ML estimates for known or invented materials (not first-principles results).

[ML-DFT (r2SCAN)] Sb₁₂P₈Pb₅O₅₅ in P2₁: shear modulus G = 54 GPa
[ML-DFT (r2SCAN)] amorphous SiO₂/HfO₂ with a mixed-oxide dipole layer (75% Ac, 25% Nb) (remark: a learned potential made the glass; this method failed a lab check; the HfO2 is largely crystalline): threshold voltage shift = -0.502 V
[ML-r2SCAN with HSE06 band edges] LaNaO2 in P21/c, interstitial H, in the growth that favours it most (remark: further charges may be stable): formation energy ΔEf with the Fermi level at the center of the bandgap = 0.81 eV
[ML-DFT (PBEsol)] Li₃Zn₂Ge₅ in P4/nmm: ρ(300 K) = 19.4 μΩ-cm